crystal & space group & theory & electronic permittivity \\
\hline
monoclinic MgYNd2O5Cl & P2_1/c & ML-HSE06 & 3.8 \\